A fitted model's guesses for materials that may not exist (not simulated directly).

compound  symmetry  case  method  remark  result
(021)-oriented Ba4ZnCd4Pd surface  Cmmm  -  an ML model of the study of adsorption in HSE06 (starting from r2SCAN's structures)  -  F adsorption energy (HSE06) -2.42 eV
Pd3N8  R-3  paired Pd-on-N and N-on-Pd antisites, charge: 0  ML-r2SCAN meta-GGA  -  site-exchange energy for two neighboring atoms 2.92 eV
WSi2(001)/tetragonal MoO2(100) interface  -  -  ML-r2SCAN+rVV10  this method failed a lab check  interface separation energy 2.26 J m-2
NaNbO3/Ba0.5Pb0.5TiO3 on LaGaO3(001)  -  -  an ML model of a dielectric-dependent hybrid with spin–orbit coupling  this method failed a lab check  valence band offset of NaNbO3 with respect to Ba0.5Pb0.5TiO3 -1.20 eV
Bi2MnGeS6  R3  Al substitutional on Ge (AlGe)  ML-r2SCAN with HSE06 band edges  further charges may be stable  (1−/0) thermodynamic transition level above the valence band edge 0.05 eV
(01-15)-oriented Sc4Rh3Au surface  R-3m  -  ML-r2SCAN meta-GGA  -  surface formation energy 1.53 J m-2
GaTi4S8  F-43m  -  ML-r2SCAN+rVV10  -  formation energy -1.47 eV atom⁻¹
LaIr2 in contact with BP(001)  -  -  ML-r2SCAN with HSE06 band edges  this method failed a lab check  Schottky barrier height for electrons 1.17 eV